ML estimates for possibly hypothetical materials:

Q: What does ML-r2SCAN shifted to the HSE06 gap give for Cs3GeO17Rb3Ti6 (P4mm)?
A: The c-axis refractive index at 589 nm is 1.87.

Task: estimate the ML-r2SCAN+U shifted to the HSE06 gap result for La8Si4N8Cl7O4F (P-1).
Answer: c-axis refractive index at 589 nm 2.09